# Predictions of a model fitted to DFT for possibly hypothetical materials

Formula  Space group  Case  Theory  Surface energy γ [J/m2]
InTaO  P1  (010) surface  ML-r²SCAN  0.8
Sb4Te3  Pnma  (001) surface  ML-r²SCAN+rVV10  0.2
Ti6N  P-31c  (0001) surface  ML-r²SCAN  2.3
Nb6Al7FeBi7Pt8  F-43m  (110) surface  ML-r²SCAN  1.5
cubic Ag$_3$In  Fm$\bar{3}$m  (100) face  ML-r²SCAN  0.9
tetragonal Co$_4$Rh$_4$Si  I4/mmm  (411) face  ML-r²SCAN  2.1
WRe3N2  P-6m2  (11-20) surface  ML-r²SCAN  3.2
tetragonal Sb$_2$SiSe$_4$  P4$_2$/m  (100) face  ML-r²SCAN+rVV10  0.2